Estimates, from a fitted model

For each compound: ML-estimated refractive index n; ML-estimated thermal conductivity [W/(m K)]
CaBr2O6 = 1.70 1.96
K2SeS4 = 2.09 1.04
Zr0.93Y0.07O1.893 = 2.21 3.91
SrH2SO5 = 1.58 1.35
Y2SmIO4 = 2.08 2.70
SrScClS2 = 2.28 2.10
BaNa2S2O8 = 1.58 1.62
CuKBr3 = 1.87 0.72
Li0.92Na0.08I = 1.92 0.80
ordered Si0.5Sn0.5MgN2 = 2.16 11.2
In0.79Ga0.21N (P6_3mc, #186) = 2.63 31.1
Cs12B2Ge4O17 = 1.70 0.84
C2H8TeCl6 = 1.71 1.12
Te(IO3)4 (P-1) = 2.12 1.55
Sm1.82Bi0.18Ir2O7 = 2.43 3.05
ZrSr2Ge2O8 = 1.78 1.94
BiClSe = 3.04 0.98
PrHO2 = 1.92 2.89
Mn2H8Se3N2O12 = 1.71 1.20
ZnH4Pb2Cl2O4 (P4mm, #99) = 1.93 0.88
Cr3Mn2Rb2O12 = 2.09 2.19
Rb6GeCr0.98Fe0.02O8 = 1.70 0.97
Na3Ge9Bi3N2O29 = 1.81 1.36